# Predictions of a model fitted to DFT for known or invented materials (not simulated directly)

With ML-r2SCAN+rVV10, we obtain for bilayer Au₂GaS₂ (remark: this method failed a lab check) a W_sep of 0.369 J m⁻².
With ML-r2SCAN+rVV10, we obtain for bilayer Pa₃Te₂ (remark: this method failed a lab check) a W_sep of 0.423 J m⁻².
Calculations on bilayer HfNI with ML-r2SCAN+rVV10 (remark: this method failed a lab check) yield a W_sep of 0.277 J m⁻².
Calculations on bilayer SnPO₃F with ML-r2SCAN+rVV10 (remark: this method failed a lab check) yield a W_sep of 0.312 J m⁻².
Calculations on bilayer UTe2Se with ML-r2SCAN+rVV10 (remark: this method failed a lab check) yield a W_sep of 0.360 J m⁻².
With ML-r2SCAN+rVV10, we obtain for bilayer Ta₃GeTe₆ (remark: this method failed a lab check) a W_sep of 0.364 J m⁻².
Calculations on bilayer MnGeS4 with ML-r2SCAN+rVV10 (remark: this method failed a lab check) yield a W_sep of 0.285 J m⁻².
With ML-r2SCAN+rVV10, we obtain for bilayer TaHf₂Te₃ (remark: this method failed a lab check) a W_sep of 0.426 J m⁻².
Calculations on bilayer ThLaTe₆ with ML-r2SCAN+rVV10 (remark: this method failed a lab check) yield a W_sep of 0.364 J m⁻².
With ML-r2SCAN+rVV10, we obtain for bilayer SnTe (remark: this method failed a lab check) a W_sep of 0.387 J m⁻².
Calculations on bilayer Pd2AsTe2 with ML-r2SCAN+rVV10 (remark: this method failed a lab check) yield a W_sep of 0.524 J m⁻².
Calculations on bilayer SO2 with ML-r2SCAN+rVV10 (remark: this method failed a lab check) yield a W_sep of 0.193 J m⁻².
Calculations on bilayer HfTeS₄ with ML-r2SCAN+rVV10 (remark: this method failed a lab check) yield a W_sep of 0.256 J m⁻².
With ML-r2SCAN+rVV10, we obtain for bilayer HfSe₃ (remark: this method failed a lab check) a W_sep of 0.339 J m⁻².
Calculations on bilayer NaInI₄O₁₂ with ML-r2SCAN+rVV10 (remark: this method failed a lab check) yield a W_sep of 0.756 J m⁻².
With ML-r2SCAN+rVV10, we obtain for bilayer ZnGa₂Se₄ (remark: this method failed a lab check) a W_sep of 0.302 J m⁻².
With ML-r2SCAN+rVV10, we obtain for bilayer LuS₃ (remark: this method failed a lab check) a W_sep of 0.353 J m⁻².
With ML-r2SCAN+rVV10, we obtain for bilayer CdTeSe4 (remark: this method failed a lab check) a W_sep of 0.337 J m⁻².
With ML-r2SCAN+rVV10, we obtain for bilayer CrS₃ (remark: this method failed a lab check) a W_sep of 0.326 J m⁻².
With ML-r2SCAN+rVV10, we obtain for bilayer SrPS₃ (remark: this method failed a lab check) a W_sep of 0.230 J m⁻².
Calculations on bilayer RhSCl with ML-r2SCAN+rVV10 (remark: this method failed a lab check) yield a W_sep of 0.276 J m⁻².
With ML-r2SCAN+rVV10, we obtain for bilayer TaOsTe4 (remark: this method failed a lab check) a W_sep of 0.364 J m⁻².
Calculations on bilayer ZrTeS4 with ML-r2SCAN+rVV10 (remark: this method failed a lab check) yield a W_sep of 0.254 J m⁻².
With ML-r2SCAN+rVV10, we obtain for bilayer CoBr₃ (remark: this method failed a lab check) a W_sep of 0.224 J m⁻².